{"compound": "amorphous Si58B27P15 oxide", "method": "ML-r²SCAN", "remark": "a learned potential made the glass", "static dielectric constant ε0": 3.84}
{"compound": "non-crystalline tellurium titanium silicon oxide (Ti/(Te+Ti+Si) = 0.45, Si/(Te+Ti+Si) = 0.08)", "method": "ML-r²SCAN", "remark": "a learned potential made the glass", "static dielectric constant ε0": 21.3}
{"compound": "amorphous Si56Na30K14 oxide", "method": "ML-r²SCAN", "remark": "a learned potential made the glass", "static dielectric constant ε0": 5.83}
{"compound": "amorphous W61P27Si12 oxide", "method": "ML-r²SCAN", "remark": "a learned potential made the glass", "static dielectric constant ε0": 8.3}
{"compound": "non-crystalline InZnSnGaOx (In:Zn:Sn:Ga = 77:12:6:5)", "method": "ML-r²SCAN", "remark": "a learned potential made the glass", "static dielectric constant ε0": 15.7}
{"compound": "non-crystalline Ge–Si–Te–Se (21 at.% Ge, 27 at.% Si, 30 at.% Te and 22 at.% Se)", "method": "ML-r²SCAN", "remark": "a learned potential made the glass", "static dielectric constant ε0": 13.0}
{"compound": "non-crystalline silicon hafnium oxide (Hf/(Si+Hf) = 0.08)", "method": "ML-r²SCAN", "remark": "a learned potential made the glass", "static dielectric constant ε0": 4.31}
{"compound": "non-crystalline Si-Al-O-N (cation ratio Si:Al = 69:31, N/(N+O) = 0.25)", "method": "ML-r²SCAN", "remark": "a learned potential made the glass", "static dielectric constant ε0": 6.20}
{"compound": "amorphous Pb52Bi48 oxide", "method": "ML-r²SCAN", "remark": "a learned potential made the glass", "static dielectric constant ε0": 21.0}
{"compound": "non-crystalline Pb₀.₅₈Ti₀.₄₂Ox", "method": "ML-r²SCAN", "remark": "a learned potential made the glass", "static dielectric constant ε0": 24.1}
{"compound": "amorphous Si54Pb46 oxide", "method": "ML-r²SCAN", "remark": "a learned potential made the glass", "static dielectric constant ε0": 11.3}
{"compound": "non-crystalline Zn₀.₅₉In₀.₂₄P₀.₁₇Ox", "method": "ML-r²SCAN", "remark": "a learned potential made the glass", "static dielectric constant ε0": 12.0}
{"compound": "amorphous Si73Sn17B10 oxide", "method": "ML-r²SCAN", "remark": "a learned potential made the glass", "static dielectric constant ε0": 4.88}
{"compound": "amorphous Al47Hf29Ti24 oxide", "method": "ML-r²SCAN", "remark": "a learned potential made the glass", "static dielectric constant ε0": 15.7}
{"compound": "amorphous Sn47Bi43In10 oxide", "method": "ML-r²SCAN", "remark": "a learned potential made the glass", "static dielectric constant ε0": 19.9}
{"compound": "amorphous La74Ta26 oxide", "method": "ML-r²SCAN", "remark": "a learned potential made the glass", "static dielectric constant ε0": 24.1}